These calculated values have been blurred a little, so none is exact.

In the case of vacancy-assisted diffusion of substitutional Zn on Cd sites in zinc-blende CdTe (charge state -2), the three-dimensional migration energy from approximate hybrid DFT (HSE06) is about 1.7 eV.
In this work, the (0/+1) defect level above the top of the valence band for a complex of an O interstitial and an O interstitial in low quartz (SiO<sub>2</sub>) at the approximate hybrid DFT (HSE06) level is 0.90 eV.
For Cu as an interstitial at the interface of AlN on GaN(0001) (2.85×10¹⁴ per cm²), the approximate DFT (r2SCAN) segregation energy from bulk AlN is -0.57 eV.
Going by approximate hybrid DFT (HSE06), the pairing energy for neutral defects (> 0 is attractive) for a complex of a Ga-for-Sn substitution and an In-for-Sn substitution in rutile SnO<sub>2</sub> (P4<sub>2</sub>/mnm, tetragonal) (remark: the host may rearrange around Ga_Sn–In_Sn(0)) should be about 0.91 eV.
Property: relative energy ΔE (Si site, Si atomic layer 6, main interface site = 0); system: Pb substituting for Ge or Si at the Ge/Si(001) heterointerface (1.69×10¹⁴ per cm²); approximate DFT (r2SCAN) value: about 0.05 eV.
Method: approximate hybrid DFT (HSE06); property: metastable (−2/−1) defect level below the bottom of the conduction band; structure: a complex of a F-for-O substitution and a Mg-for-Sc substitution in cubic Sc<sub>2</sub>O<sub>3</sub> (Ia-3, cubic) (remark: a level of F_O–Mg_Sc(-2) may be missing); value: 0.25 eV.
Approximate hybrid DFT (HSE06) predicts the pairing energy for p-type limit, E<sub>F</sub> = E<sub>v</sub> (> 0 is attractive) for a complex of an Y-for-Al substitution and a Zr-for-Al substitution in wurtzite AlN to be about -0.32 eV.
Question: For vacancy-assisted diffusion of substitutional Au on Mo sites in bcc Mo, what is the three-dimensional migration energy in approximate DFT (r2SCAN)? Answer: 1.44 eV.
Checked the approximate DFT (r2SCAN) segregation energy from bulk In<sub>0.5</sub>Ga<sub>0.5</sub>As for Sc in place of Ga or In at the interface of In0.5Ga0.5As on InP(001) (1.43×10¹⁴ per cm²) and got -0.2 eV.
In approximate hybrid DFT (HSE06), the metastable (−1/0) defect level below the bottom of the conduction band associated with F on O's site next to a vacancy of Sn in rutile SnO2 (P42/mnm) (remark: the host may rearrange around F_O–v_Sn(0); F_O–v_Sn can rearrange into a lower defect) is 0.61 eV.
